## triclinic BaLu2Hf4S12 (#2), F(S), at the defect's most favorable μ limit
ML-r²SCAN+rVV10 with HSE06 band edges results
remark: further charges may be stable
defect formation energy with E_F halfway between the VBM and CBM: 0.23 eV

## hexagonal Ru3Si9N16 (#174), P(Si)
an ML model of the study of a defect (r²SCAN, against HSE06's band edges, with one trapped carrier's self-interaction removed) results
remark: further charges may be stable
defect formation enthalpy at mid-gap E_F under the growth conditions most favourable to the defect: 0.35 eV

## triclinic Sb16Se21S3 (#2), Cu(i)
an ML model of the study of a defect (r²SCAN+rVV10, against HSE06's band edges) results
remark: further charges may be stable
defect formation enthalpy at mid-gap E_F under the growth conditions most favourable to the defect: 0.41 eV

## tetragonal Ga2SiSe (#122), H(i)
an ML model of the study of a defect (r²SCAN, against HSE06's band edges) results
remark: further charges may be stable
defect formation enthalpy at mid-gap E_F under the growth conditions most favourable to the defect: 1.65 eV

## kesterite Ag2ZnGeSe4, Ga(Ge), at the defect's most favorable μ limit
ML-r²SCAN with HSE06 band edges results
remark: further charges may be stable
defect formation energy with E_F halfway between the VBM and CBM: 0.27 eV

## orthorhombic Li2SrS2 (#62), Zn(S), at the defect's most favorable μ limit
ML-r²SCAN with HSE06 band edges results
remark: further charges may be stable
defect formation energy with E_F halfway between the VBM and CBM: 2.03 eV

## tetragonal DyPS4 (#142), H(i), at the defect's most favorable μ limit
ML-r²SCAN with HSE06 band edges results
remark: further charges may be stable
defect formation energy with E_F halfway between the VBM and CBM: 1.41 eV

## SnZr3O8 (I-42m), Sn vacancy, in the growth that favours it most
ML-r²SCAN with HSE06 band edges results
remark: further charges may be stable
defect formation energy with E_F halfway between the VBM and CBM: 2.27 eV

## cubic magnesium sulphide (#225), P(S), at the defect's most favorable μ limit
ML-r²SCAN with HSE06 band edges results
remark: further charges may be stable
defect formation energy with E_F halfway between the VBM and CBM: 0.90 eV

## tetragonal CaHg5Zn2S8 (#111), V(Zn), at the defect's most favorable μ limit
ML-r²SCAN with HSE06 band edges results
remark: further charges may be stable
defect formation energy with E_F halfway between the VBM and CBM: 1.54 eV

## triclinic Rb2ZnSi2O6 (#2), Ge(Si), at the defect's most favorable μ limit
ML-r²SCAN with HSE06 band edges results
remark: further charges may be stable
defect formation energy with E_F halfway between the VBM and CBM: 0.27 eV

## Bi4As2S3 (P-3m1), interstitial H
an ML model of the study of a defect (r²SCAN+rVV10, against HSE06's band edges) results
remark: further charges may be stable
defect formation enthalpy at mid-gap E_F under the growth conditions most favourable to the defect: 0.52 eV